A fitted model's guesses for real and hypothetical materials

Compound	Space group	System	Method	Remark	Result
monolayer PtS2 on Ca2N	-	-	ML-r2SCAN+rVV10 with HSE06 band edges	this method failed a lab check	n-type SBH 0.90 eV
Pt₃Sn/6H-SiC (000-1) Schottky contact	-	-	ML-r2SCAN	-	interface energy per unit area 0.02 J m-2
monoclinic InS₂	C2/m	Hᵢ	ML-HSE06	further charges may be stable	ε(+/0) − E_v 1.60 eV
orthorhombic distrontium germanide	Pnma	-	ML-r2SCAN	-	isotropic average of the lattice thermal conductivity tensor at 300 K without isotopic disorder (phonon Boltzmann equation, r2SCAN meta-GGA) 1.18 W m⁻¹ K⁻¹
triclinic C₇H₉FN₄O	P-1	-	ML-r2SCAN+rVV10	-	hole mass 8.4 m_e
cubic BaAg	Pm-3m	-	ML-r2SCAN	-	compression modulus 25.1 GPa
ZnNi3SbPd6Rh4	Cmcm	-	ML-r2SCAN	-	shear modulus μ 66 GPa
triclinic ScGaSiO₅	P-1	Fe_Sc, defect formation energy minimized over growth conditions	ML-r2SCAN with HSE06 band edges	further charges may be stable	defect formation energy E^f for a mid-gap Fermi level 0.51 eV